| Compound | Theory | Remark | Electron barrier from GaAs0.9375Sb0.0625 into Si0.78125Ge0.1875Sn0.03125 [eV] |
|---|---|---|---|
| GaAsSb (Sb content 6.25%)–Si0.78125Ge0.1875Sn0.03125 heterointerface grown on GaP(001) | ML-HSE06 + spin-orbit coupling | this method failed a lab check | -0.41 |